K2Cr(CO3)(PO4) (P21/m); ML-r²SCAN+U; compression modulus: 49.1 GPa
Li3CaReN3 (R-3); ML-r2SCAN; direction-averaged phonon thermal conductivity of the isotopically pure crystal at 300 K from the Boltzmann transport equation with r2SCAN: 5.7 W/(m K)
δ-NbN(100) on top of cubic InP(110); ML-r²SCAN+rVV10 with HSE06 band edges (remark: this method failed a lab check); φBn: 0.49 eV
ZrBi on Ge(111); ML-r²SCAN with HSE06 band edges (remark: this method failed a lab check); φBn: 0.44 eV
Cd0.25Mg0.75Se/In0.8125Al0.1875P on InP(001); ML-HSE06+SOC (remark: this method failed a lab check); conduction band offset of In0.8125Al0.1875P with respect to Cd0.25Mg0.75Se: -0.18 eV
ordered Ga0.875Al0.125As (F-43m), Mg replacing Al; ML-HSE06 (remark: further charges may be stable); trap level Et − Ev (-/0): 0.04 eV
Ag2HgGeSe2S2 (C2); ML-HSE06+D3; estimated E_gap: 1.10 eV
junction between CaZrO3 and Sr0.5Pb0.5TiO3, pseudomorphic on Ba0.5Pb0.5Hf0.5Ti0.5O3(001); an ML model of a dielectric-dependent hybrid+SOC (remark: this method failed a lab check); valence band offset of CaZrO3 with respect to Sr0.5Pb0.5TiO3: -1.40 eV
Rb2Sc2B2P4O16(OH)2 (P-1); ML-r2SCAN; effective mass of electrons: 20.1 m_e
cobalt diphosphide (CoP2) (P-6m2), (11-21) facet; ML-r2SCAN; vacuum work function: 5.10 eV
KHo3GeTe3 (R3m); ML-HSE06 (remark: 4f levels left out); estimated E_gap: 0.13 eV
Ba3Al4O9 (P-1); ML-r2SCAN; estimated E_gap: 4.38 eV